Estimates from a network trained on simulations for real and hypothetical materials

## C12H20AuN3Se in P-1, no. 2, (212) slab, from the bulk band edges
ML-DFT (r2SCAN) results
ionization energy: 5.19 eV

## Ba7Ga2Se6F8 in C2/m, (010) surface, from the bulk band edges
ML-hybrid DFT (HSE06) results
ionization energy: 4.51 eV

## Ba2CdB6O12 in R-3, no. 148, (0001) slab, from the bulk band edges
ML-DFT (r2SCAN) results
ionization energy: 5.64 eV

## ZnC12N2H10I2 in P-1, no. 2, (1-11) slab, from the bulk band edges
ML-r²SCAN+rVV10 results
ionization energy: 5.88 eV

## Sn4(P2Se6)3 in P-1, no. 2, (-111) slab, from the bulk band edges
ML-r²SCAN+rVV10 results
ionization energy: 5.62 eV

## Cd2Ge2SbP3 in C2, no. 5, (100) slab, from the bulk band edges
ML-hybrid DFT (HSE06) results
ionization energy: 5.27 eV

## TlBiF4 in P21/m, no. 11, (121) slab, from the bulk band edges
ML-DFT (r2SCAN) results
ionization energy: 6.73 eV

## MgAl2As2O7 in R32, (10-11) surface, from the bulk band edges
ML-DFT (r2SCAN) results
ionization energy: 6.50 eV